Machine-learning estimates, not calculations

formula; theory; remark; ideal work of separation (W_sep) [J/m2]
tetragonal CdZnTe2(100) [zincblende (110)] covered by hexagonal Zr5Si3(10-10); ML-estimated r2SCAN+rVV10; this method failed a lab check: work of separation; 1.88
hexagonal GaN(11-20) covered by hexagonal Nb4AlC3(0001); ML-estimated r2SCAN+rVV10; this method failed a lab check: work of separation; 2.98